At the ML-r2SCAN+rVV10 with HSE06 band edges level, triclinic CaGe2O5 (10-1) contacted by orthorhombic LaRh (111), lattice match 3 (remark: this method failed a lab check) shows an electron barrier height of 0.93 eV.
According to ML-HSE, a V_S center in HgCr2Se3S [Imm2] (remark: further charges may be stable) has an acceptor ionization energy (-1/0) of 1.01 eV.
According to ML-r2SCAN+rVV10 with HSE06 band edges, rhombohedral Bi4Te3 (01-15) contacted by tetragonal Mo2N (001) (remark: this method failed a lab check) has an electron barrier height of 0.02 eV.
According to ML-r2SCAN with HSE06 band edges, a F_O center in ScVO4 (scandium orthovanadate) [I4_1/amd] (remark: further charges may be stable) has a (0/+1) CTL above the VBM of 3.17 eV.
According to ML-r²SCAN, Dy6Zr4Sn2O21 [P-4m2] has a modulus of elasticity in shear of 70 GPa.
At the ML-r²SCAN level, a (112) slab of Mg4PtSn3 [P4/mmm] shows a surface energy σ of 0.59 J/m².
According to ML-HSE, Bi3NbSe7 [P2_1] has a high-frequency relative permittivity of 13.2.
At the ML-HSE level, Sc2Rh4O9 [P-3c1] shows a formation energy of -1.79 eV per atom.
According to ML-r2SCAN+rVV10, amorphous Zr59Ti23Hf18 oxide (remark: a learned potential made the glass) has a gravimetric density of 5.94 g/cm^3.
According to ML-DD-r2SCANH with spin-orbit coupling, Co7Cu7B2Se14O3 [P1] has an estimated band-gap energy of 0.91 eV.
According to ML-r²SCAN, the interchange of one Co atom and one Nb atom in Nb3Co3C [Fd-3m] (charge: 0) has a site-exchange energy for two neighboring atoms of 1.31 eV.
According to ML-DD-RSH-CAM with spin-orbit coupling, NaRu(PO4)2 [R-3] has an estimated band-gap energy of 3.32 eV.
According to ML-r2SCAN+rVV10, WTe2F10 [P321] (remark: without LO-TO splitting) has a highest optical phonon frequency at Γ of 675 1/cm.
At the ML-r2SCAN+rVV10 with HSE06 band edges level, an Al_Ag center in AgAlTe2 (silver aluminum ditelluride) [I-42d] (at the defect's most favorable μ limit) (remark: further charges may be stable) shows a defect formation energy with EF halfway between the VBM and CBM of 1.73 eV.
According to ML-GGA-PBEsol, Sc2Ti2CrIn [P4/mmm] has an incompressibility of 93 GPa.
According to ML-r2SCAN+rVV10, a film of rhombohedral GaBO3 (10-14) on cubic HfN (100) (remark: this method failed a lab check) has a work of separation (WoS) of 2.00 J/m².